Estimates, from a fitted model

For each compound: ML-estimated hardness [GPa]; ML-estimated heat of formation [eV/atom]
CrFeSiNi | 6.8, -0.30
Ta1.46Mn1.54 | 9.5, -0.16
MnB12 | 30.4, -0.14
VFeNi | 4.45, -0.16
Si1.93Pd0.2392Pt0.8008 | 9.9, -0.43
Rb2Rh2Ge3O10 | 8.1, -1.70
HfMoTi | 3.67, -0.12
Ho2CdGe2 | 4.45, -0.77